{"formula": "Sb6CoO16Mo2", "sg": "C2, no. 5", "xc": "ML-r2SCAN+U", "remark": "without LO-TO splitting", "highest Γ-point phonon frequency [cm⁻¹]": 930}
{"formula": "Ag5YBa2Se6", "sg": "C2/m, no. 12", "xc": "ML-r2SCAN+rVV10", "remark": "without LO-TO splitting", "highest Γ-point phonon frequency [cm⁻¹]": 214}
{"formula": "In2I5", "sg": "P21/m, no. 11", "xc": "ML-r2SCAN+rVV10", "remark": "without LO-TO splitting", "highest Γ-point phonon frequency [cm⁻¹]": 197}
{"formula": "Rb3GaO3", "sg": "C2/m", "xc": "ML-r2SCAN meta-GGA", "remark": "without LO-TO splitting", "highest Γ-point phonon frequency [cm⁻¹]": 638}
{"formula": "AgMnCr4S8", "sg": "F-43m", "xc": "ML-r2SCAN meta-GGA", "remark": "without LO-TO splitting", "highest Γ-point phonon frequency [cm⁻¹]": 371}
{"formula": "Fe3ScSr2O8", "sg": "P4/mmm, no. 123", "xc": "ML-r2SCAN+U", "remark": "without LO-TO splitting", "highest Γ-point phonon frequency [cm⁻¹]": 726}
{"formula": "BiSc3B4O12", "sg": "C2/c, no. 15", "xc": "ML-r2SCAN meta-GGA", "remark": "without LO-TO splitting", "highest Γ-point phonon frequency [cm⁻¹]": 1331}
{"formula": "ZrMg2BiO6", "sg": "R3, no. 146", "xc": "ML-r2SCAN meta-GGA", "remark": "without LO-TO splitting", "highest Γ-point phonon frequency [cm⁻¹]": 651}
{"formula": "BaRb2P2O6", "sg": "C2/m, no. 12", "xc": "ML-HSE06 hybrid DFT", "remark": "without LO-TO splitting", "highest Γ-point phonon frequency [cm⁻¹]": 1091}
{"formula": "ordered Mg0.25Hg0.5Zn0.25S", "sg": "I-42m, no. 121", "xc": "ML-r2SCAN+rVV10", "remark": "without LO-TO splitting", "highest Γ-point phonon frequency [cm⁻¹]": 349}
{"formula": "TiFe2As2O10H2", "sg": "C2/m, no. 12", "xc": "ML-r2SCAN+U", "remark": "without LO-TO splitting", "highest Γ-point phonon frequency [cm⁻¹]": 3519}
{"formula": "Zn4MgCaTe6", "sg": "Imma, no. 74", "xc": "ML-r2SCAN+rVV10", "remark": "without LO-TO splitting", "highest Γ-point phonon frequency [cm⁻¹]": 251}
{"formula": "Zn3LaP3", "sg": "P63/mmc, no. 194", "xc": "ML-r2SCAN meta-GGA", "remark": "without LO-TO splitting", "highest Γ-point phonon frequency [cm⁻¹]": 348}
{"formula": "Ba2PbTe3", "sg": "Immm", "xc": "ML-r2SCAN+rVV10", "remark": "without LO-TO splitting", "highest Γ-point phonon frequency [cm⁻¹]": 116}
{"formula": "ZnPb4SeS4", "sg": "I4/m, no. 87", "xc": "ML-r2SCAN meta-GGA", "remark": "without LO-TO splitting", "highest Γ-point phonon frequency [cm⁻¹]": 242}
{"formula": "double perovskite BiLuSr2O6", "xc": "ML-r2SCAN meta-GGA", "remark": "without LO-TO splitting", "highest Γ-point phonon frequency [cm⁻¹]": 666}